{"compound": "Rb₂ZnO₂ (rubidium zinc oxide)", "space_group": "Pbcn", "system": "vacancy on the O sublattice (V_O)", "method": "ML-DD-RSH-CAM", "remark": "further charges may be stable", "transition level above valence band (+1/0) [eV]": 3.52}
{"compound": "In₂ZnTeSe₃", "space_group": "P1", "system": "Sn on the In site (Sn_In)", "method": "ML-HSE06", "remark": "further charges may be stable", "transition level above valence band (+1/0) [eV]": 1.48}
{"compound": "C₁₂H₁₃NO₈", "space_group": "P1̄", "system": "Cl on the O site (Cl_O)", "method": "ML-r2SCAN+rVV10 with HSE06 band edges", "remark": "further charges may be stable", "transition level above valence band (+1/0) [eV]": 1.96}
{"compound": "InN₃O₉", "space_group": "Cc", "system": "H on the O site (H_O)", "method": "ML-HSE06", "remark": "further charges may be stable", "transition level above valence band (+1/0) [eV]": 1.82}